A machine-learned model estimated all of the following values to approximate the stated functional; they are not calculations or measurements. Some random noise has been added.

Going by estimated r2SCAN+rVV10, the separation energy per unit area (after relaxation, impurity kept on the side that minimizes the energy) for the interface between Ni(001) and HfO2(-111) (baddeleyite structure) containing a sheet density of 5.7e14 N atoms per cm² (remark: this method failed a lab check: a work of adhesion's change between two substrates) should be 0.8 J/m².
Question: For TiN(001) deposited over 5.0 atoms of N per square nanometre on WC-ended W2C(110) (ζ-Fe2N structure) (remark: not checked against measurements), what is the work of separation in estimated r2SCAN? Answer: 1.55 J/m2.
The work of separation after relaxation that estimated r2SCAN+rVV10 assigns to Au(111) on B-ended aluminium diboride-type NbB2(0001) with 1.2e15 C atoms per square centimetre where the two meet (remark: this method has passed no lab check, and failed one on pairs that react) is 0.5 J/m².
Within estimated r2SCAN+rVV10, the impurity-modified work of separation for a film of Au(001) on VN(110) (rock salt structure) with 1.3e15 S atoms per square centimetre at the interface (remark: this method has passed no lab check, and failed one on pairs that react) comes to 1.0 J/m².
Estimated r2SCAN puts the relaxed separation work (lower of the values for leaving the impurity on the film or on the substrate) for GeO2(101) (rutile structure) coated with Ag(111), with 0.83 ML of F at the boundary (remark: not checked against measurements) at 1.5 J/m².
Applied to TiN(001) bonded to HfSi(111) (FeB structure) with 6.2e14 B atoms per square centimetre in between (remark: this method has passed no lab check, and failed one on pairs that react), estimated r2SCAN+rVV10 gives the relaxed interfacial work of separation as 2.8 J/m2.
For a film of Fe(110) on CuAl2-type Ni2B(101) with Zr at an areal density of 13.4 nm^-2 at the interface (remark: this method has passed no lab check, and failed one on pairs that react), the relaxed separation energy per unit area at the estimated r2SCAN+rVV10 level of theory is 4.4 J/m².
Question: For Pd(001) on rutile-type TiO2(110) with C impurities at 1.2e15 cm⁻² between them (remark: this method failed a lab check: a work of adhesion's change between two substrates), what is the relaxed work of adhesion in estimated r2SCAN+rVV10? Answer: 1.22 J/m2.
We report the estimated r2SCAN relaxed separation work (lower of the values for leaving the impurity on the film or on the substrate) for Ta(110) on Pd2Si(10-11) (Fe2P structure) with Cl at a coverage of 1.00 ML where the two meet (remark: not checked against measurements) as 0.6 J/m².
